According to ML-HSE06 with spin–orbit coupling, Hg0.0625Cd0.9375S/In0.5Al0.5P on GaAs(001) (remark: this method failed a lab check) has a valence band offset (Hg₀.₀₆₂₅Cd₀.₉₃₇₅S relative to In₀.₅Al₀.₅P) of -0.58 eV. At the ML-HSE06 with spin–orbit coupling level, an In₀.₁₈₇₅Ga₀.₈₁₂₅As₀.₅₆₂₅P₀.₄₃₇₅/AlAsP (P fraction 0.125) heterostructure (substrate: GaAs(110)) (remark: this method failed a lab check) shows a valence band offset (In₀.₁₈₇₅Ga₀.₈₁₂₅As₀.₅₆₂₅P₀.₄₃₇₅ relative to AlAs₀.₈₇₅P₀.₁₂₅) of 0.45 eV. According to ML-HSE06 with spin–orbit coupling, Hg0.5Mg0.5Se/In0.9375Ga0.0625As on GaSb(110) (remark: this method failed a lab check) has a valence band offset (Hg₀.₅Mg₀.₅Se relative to In₀.₉₃₇₅Ga₀.₀₆₂₅As) of -0.83 eV. According to ML-HSE06 with spin–orbit coupling, In0.6875Ga0.3125As/AlAs on GaAs(110) (remark: this method failed a lab check) has a valence band offset (In₀.₆₈₇₅Ga₀.₃₁₂₅As relative to AlAs) of 0.85 eV. At the ML-HSE06 with spin–orbit coupling level, InAs/Al0.8125Ga0.1875As on InP(110) (remark: this method failed a lab check) shows a valence band offset (InAs relative to Al₀.₈₁₂₅Ga₀.₁₈₇₅As) of 0.49 eV. According to ML-HSE06 with spin–orbit coupling, a MgSeTe (Te fraction 0.75)/GaSb heterostructure (substrate: Zn₀.₂₅Cd₀.₇₅Se(001)) (remark: this method failed a lab check) has a valence band offset (MgSe₀.₂₅Te₀.₇₅ relative to GaSb) of -1.51 eV. At the ML-HSE06 with spin–orbit coupling level, an InAlAs (In fraction 0.5625)/AlAs heterostructure (substrate: GaAs(001)) (remark: this method failed a lab check) shows a valence band offset (In₀.₅₆₂₅Al₀.₄₃₇₅As relative to AlAs) of 0.51 eV. At the ML-HSE06 with spin–orbit coupling level, a ZnCdSe (Zn fraction 0.5625)/CdSe heterostructure (substrate: InP(001)) (remark: this method failed a lab check) shows a valence band offset (Zn₀.₅₆₂₅Cd₀.₄₃₇₅Se relative to CdSe) of -0.09 eV. At the ML-HSE06 with spin–orbit coupling level, a CdZnO (Cd fraction 0.125)/GaN heterostructure (substrate: GaAs(0001)) (remark: this method failed a lab check) shows a valence band offset (Cd₀.₁₂₅Zn₀.₈₇₅O relative to GaN) of 0.15 eV. According to ML-HSE06 with spin–orbit coupling, ZnS0.3125Se0.6875/In0.875Al0.125P on ZnS0.5Se0.5(001) (remark: this method failed a lab check) has a valence band offset (ZnS₀.₃₁₂₅Se₀.₆₈₇₅ relative to In₀.₈₇₅Al₀.₁₂₅P) of -0.70 eV. According to ML-HSE06 with spin–orbit coupling, an AlAsSb (Sb fraction 0.6875)/Al₀.₁₈₇₅Ga₀.₈₁₂₅As₀.₉₃₇₅Sb₀.₀₆₂₅ heterostructure (substrate: InSb(001)) (remark: this method failed a lab check) has a valence band offset (AlAs₀.₃₁₂₅Sb₀.₆₈₇₅ relative to Al₀.₁₈₇₅Ga₀.₈₁₂₅As₀.₉₃₇₅Sb₀.₀₆₂₅) of -0.28 eV. According to ML-HSE06 with spin–orbit coupling, In0.75Ga0.25As/In0.9375Ga0.0625As0.1875P0.8125 on InP(001) (remark: this method failed a lab check) has a valence band offset (In₀.₇₅Ga₀.₂₅As relative to In₀.₉₃₇₅Ga₀.₀₆₂₅As₀.₁₈₇₅P₀.₈₁₂₅) of 0.40 eV. At the ML-HSE06 with spin–orbit coupling level, a Zn₀.₉₃₇₅Mg₀.₀₆₂₅S₀.₁₂₅Se₀.₈₇₅/In₀.₁₈₇₅Al₀.₆₂₅Ga₀.₁₈₇₅As₀.₁₈₇₅Sb₀.₈₁₂₅ heterostructure (substrate: GaAs(110)) (remark: this method failed a lab check) shows a valence band offset (Zn₀.₉₃₇₅Mg₀.₀₆₂₅S₀.₁₂₅Se₀.₈₇₅ relative to In₀.₁₈₇₅Al₀.₆₂₅Ga₀.₁₈₇₅As₀.₁₈₇₅Sb₀.₈₁₂₅) of -1.94 eV. At the ML-HSE06 with spin–orbit coupling level, an InAlAs (In fraction 0.6875)/InGaAs (In fraction 0.3125) heterostructure (substrate: GaAs(001)) (remark: this method failed a lab check) shows a valence band offset (In₀.₆₈₇₅Al₀.₃₁₂₅As relative to In₀.₃₁₂₅Ga₀.₆₈₇₅As) of -0.05 eV. According to ML-HSE06 with spin–orbit coupling, an In₀.₁₈₇₅Al₀.₆₂₅Ga₀.₁₈₇₅As/In₀.₈₁₂₅Al₀.₀₆₂₅Ga₀.₁₂₅P heterostructure (substrate: Ge(001)) (remark: this method failed a lab check) has a valence band offset (In₀.₁₈₇₅Al₀.₆₂₅Ga₀.₁₈₇₅As relative to In₀.₈₁₂₅Al₀.₀₆₂₅Ga₀.₁₂₅P) of 0.14 eV. According to ML-HSE06 with spin–orbit coupling, a SiGe (Ge fraction 0.28125)/Ge heterostructure (substrate: Si₀.₇₅Ge₀.₂₅(001)) (remark: this method failed a lab check) has a valence band offset (Si₀.₇₁₈₇₅Ge₀.₂₈₁₂₅ relative to Ge) of -0.76 eV.